{"formula": "Ti2Ni2AuSb", "sg": "I-42d", "case": "O on Sb's site, in the growth that favours it most", "xc": "ML-r2SCAN with HSE06 band edges", "remark": "further charges may be stable", "formation energy with Fermi level in mid gap [eV]": 5.7}
{"formula": "Zn2MnTeO6", "sg": "P-3m1, #164", "xc": "ML-r2SCAN+U", "hole mass [m_e]": 6}
{"formula": "Ta3Si14Te14S9 (10-11) surface", "sg": "P6_3/m, #176", "xc": "ML-r2SCAN+rVV10", "surface energy [J/m2]": 0.4}
{"formula": "InxAl1−xP (x = 0.5625)/In0.1875Al0.125Ga0.6875P heterostructure on a (001) GaP substrate", "xc": "ML-HSE06 + SOC", "remark": "this method failed a lab check", "hole barrier from the first layer into the second [eV]": 0.0}
{"formula": "InP/In0.4375Ga0.5625P on GaAs(110)", "xc": "ML-HSE06 + SOC", "remark": "this method failed a lab check", "hole barrier from the first layer into the second [eV]": 0.2}
{"formula": "NdLiBr4 (10-11) surface", "sg": "P3, #143", "xc": "ML-r2SCAN+rVV10", "surface energy [J/m2]": 0.3}
{"formula": "chalcopyrite magnesium germanium diphosphide", "case": "diffusion of interstitial Mg, ion charge: 2, path: the easiest", "xc": "ML-r2SCAN on a learned potential's paths", "migration barrier [eV]": 0.4}
{"formula": "Fd-3m PrPt2(110) on Cmcm YBO3(100)", "xc": "ML-r2SCAN+rVV10", "remark": "this method failed a lab check", "work of separation [J/m²]": 1.7}
{"formula": "Sc2Nb16Ni3Pd3", "sg": "P1, #1", "xc": "ML-r2SCAN meta-GGA", "plasma frequency [eV]": 2.4}
{"formula": "TiS2 contact to 1L-ZrS2", "xc": "ML-r2SCAN+rVV10", "unrelaxed work of separation [J/m²]": 0.2}
{"formula": "Zn4OS3", "sg": "R3m", "case": "interstitial Cu", "xc": "an ML model of the study of a defect (r2SCAN, against HSE06's band edges)", "remark": "further charges may be stable", "defect's formation energy in mid-gap, under the growth that favours it [eV]": 1.0}
{"formula": "film of hexagonal TaB2(10-12) on tetragonal NbP(101)", "xc": "ML-r2SCAN+rVV10", "remark": "this method failed a lab check", "work of separation [J/m²]": 3.6}
{"formula": "BaAgAs", "sg": "P-42m, #111", "xc": "ML-r2SCAN and r2SCAN+rVV10", "electronic permittivity": 13}
{"formula": "Fd-3m Y2Ti2O7(110) on P42/mnm TiO2(101)", "xc": "ML-r2SCAN+rVV10 with HSE06 band edges", "valence offset (film less substrate) [eV]": -0.8}
{"formula": "crystalline Mo3VC4 on amorphous HfO2 with 7 O/nm² between them", "xc": "ML-r2SCAN meta-GGA", "remark": "a learned potential made the glass; this method failed a lab check", "effective work function [eV]": 4.6}
{"formula": "V4Ni9Sn11Pb3O51", "sg": "P21/m", "xc": "ML-r2SCAN meta-GGA", "plasma frequency [eV]": 0.5}